Surrogate-model predictions

crystal & space group & case & theory & binding energy for W_Zr(-1) + Cl_i(-1) → W_Zr–Cl_i(-2) [eV] \\
\hline
monoclinic ZrO2 & P21/c & chlorine interstitial beside a tungsten atom occupying a zirconium site & ML-predicted HSE06 & 0.36 \\